{"compound": "La2Au4InSn3", "space_group": "P-4m2", "method": "ML-r²SCAN", "optical reflectivity R at 650 nm [%]": 55.4}
{"compound": "Co2MoCr", "space_group": "F-43m", "method": "ML-r²SCAN", "optical reflectivity R at 650 nm [%]": 60.2}
{"compound": "Ba2Ru4Sn3As", "space_group": "Amm2", "method": "ML-r²SCAN", "optical reflectivity R at 650 nm [%]": 45.4}
{"compound": "Nb2WMo8", "space_group": "C2/m", "method": "ML-r²SCAN", "optical reflectivity R at 650 nm [%]": 60.9}
{"compound": "YMgPt2P2", "space_group": "P-3m1", "method": "ML-r²SCAN", "optical reflectivity R at 650 nm [%]": 49.9}
{"compound": "BaAlSnCl", "space_group": "P4/nmm", "method": "ML-r²SCAN", "optical reflectivity R at 650 nm [%]": 38.2}
{"compound": "Pd3Cu2", "space_group": "R-3m", "method": "ML-r²SCAN", "optical reflectivity R at 650 nm [%]": 68.1}
{"compound": "CaTl3Ir9RhW2", "space_group": "R-3m", "method": "ML-r²SCAN", "optical reflectivity R at 650 nm [%]": 61.6}
{"compound": "Rh5Te", "space_group": "Cmmm", "method": "ML-r²SCAN", "optical reflectivity R at 650 nm [%]": 71.9}
{"compound": "La4ZnAl", "space_group": "P4/mmm", "method": "ML-r²SCAN", "optical reflectivity R at 650 nm [%]": 62.1}
{"compound": "Cu4Au2Te", "space_group": "I-42m", "method": "ML-r²SCAN", "optical reflectivity R at 650 nm [%]": 60.7}
{"compound": "Ca2AlZn6Ge2", "space_group": "P-62m", "method": "ML-r²SCAN", "optical reflectivity R at 650 nm [%]": 53.1}